Estimates, from a fitted model

# ML-estimated C12 [GPa]; ML-estimated volume per atom [Å³]; ML-estimated highest zone-center phonon frequency [cm⁻¹]; ML-estimated Young's modulus [GPa]; ML-estimated bulk modulus B [GPa]
TaNbV (Im-3m), 137 16.85 300 130 182
TmMgInO4, 112 12.72 660 170 151
Bi0.7Sb0.3 (R-3m), 25.0 34.2 120 42 35.3
ZnIF, 18.4 24.1 400 29 22.6
Ru3Ge, 195 13.72 240 280 262
HfSb0.0282C0.9118, 104 13.01 550 420 234
MgCrNi, 62 14.22 320 130 104
WS3 (tungsten(VI) sulfide), 19.1 21.4 520 50 27.6
Ca3La3In2P7, 38.0 25.0 320 90 61
MnCu2B, 115 10.71 510 170 143
Sr0.02Ba0.98Se, 15.8 35.6 120 58 41.2
EuRh, 49.9 21.8 140 71 73
CrSnPd2, 123 15.96 190 90 134
TmO, 59 13.49 350 220 152
Co2O, 129 10.38 470 120 163
KRuBr4, 12.5 30.9 270 15 12.7
AsIrO4, 103 11.40 880 170 140
Ti1.34MnGa1.66 (Fm-3m, #225), 72 14.95 310 180 124
VNiCr, 137 12.25 320 220 190
Ga0.25Al0.75, 52 17.02 310 78 74
GdAlNi, 53 18.62 290 100 86
NbAl2, 81 16.07 410 230 141
Bi1.97Ca0.03Se3, 27.1 28.4 180 49 40.6
Ba2La2CoTe2S12, 26.5 24.9 410 51 40.3